Estimated by a model fitted to DFT

[surrogate HSE06] 4H-SiC, In on C's site next to Sn on Si's site: pair binding energy for a Fermi level at mid-gap = -0.06 eV
[ML-HSE06] wurtzite GaN, K on Ga's site next to S on N's site (remark: shallow levels aren't counted): transition level above valence band (0/-1) = 1.04 eV
[ML-HSE06] monoclinic HfO2 (P21/c), one In atom in place of a host Hf atom in the first coordination shell of As on the O sublattice: binding energy of the complex formed via As_O(0) + In_Hf(-1) → As_O–In_Hf(-1) = 0.48 eV
[estimated HSE06] silicon, As substituting for Si adjacent to the La-on-Si substitution: binding energy in the neutral charge state = 1.48 eV